Crystal  Theory  Remark  Unrelaxed interfacial separation energy per unit area [J m-2]
Pd3Zr/HfO2 stack  ML-r²SCAN  a learned potential made the glass  2.0
Zr3Bi/HfSiO4 stack, interfacial oxygen 2 nm⁻²  ML-r²SCAN  a learned potential made the glass  1.8
crystalline Nb3WMo4/ZrO2 stack, interfacial oxygen 7 nm⁻²  ML-r²SCAN  a learned potential made the glass  3.0
Sc3Pt/Al2O3 stack  ML-r²SCAN  a learned potential made the glass  3.7
crystalline TlPt/Al2O3 stack  ML-r²SCAN  a learned potential made the glass  0.5
Pt3Lu/ZrO2 stack  ML-r²SCAN  a learned potential made the glass  2.4
Y3In/SiO2 stack  ML-r²SCAN  a learned potential made the glass  2.8
Al3Co/SiO2 stack  ML-r²SCAN  a learned potential made the glass  0.6
Zr3In/ZrO2 stack  ML-r²SCAN  a learned potential made the glass  3.4
crystalline Ir3Ru/ZrO2 stack  ML-r²SCAN  a learned potential made the glass  1.5
NTi/ZrO2 stack  ML-r²SCAN  a learned potential made the glass  2.3
Mg3Pb on amorphous HfSiO4  ML-r²SCAN  a learned potential made the glass  1.2
Ta3W/Al2O3 stack  ML-r²SCAN  a learned potential made the glass  3.1
Ni3Ti on amorphous ZrO2  ML-r²SCAN  a learned potential made the glass  2.8
crystalline Mo3VC4/HfSiO4 stack  ML-r²SCAN  a learned potential made the glass  0.7
crystalline NbTaN2/HfO2 stack, interfacial oxygen 2 nm⁻²  ML-r²SCAN  a learned potential made the glass  4.1
largely disordered Ag3Mo/ZrO2 stack  ML-r²SCAN  a learned potential made the glass  1.2
largely disordered MgIr on amorphous HfSiO4 with 2 O/nm² between them  ML-r²SCAN  a learned potential made the glass  2.8
largely disordered MgRu on amorphous HfO2  ML-r²SCAN  a learned potential made the glass  3.5
crystalline Ag3Cu/HfO2 stack, interfacial oxygen 2 nm⁻²  ML-r²SCAN  a learned potential made the glass  1.9
BaHf/ZrO2 stack, interfacial oxygen 4.5 nm⁻²  ML-r²SCAN  a learned potential made the glass  3.3
Bi3Tc/Al2O3 stack, interfacial oxygen 2 nm⁻²  ML-r²SCAN  a learned potential made the glass  0.9
CoCr/HfO2 stack  ML-r²SCAN  a learned potential made the glass  2.6
largely disordered BeZn/HfO2 stack  ML-r²SCAN  a learned potential made the glass  2.7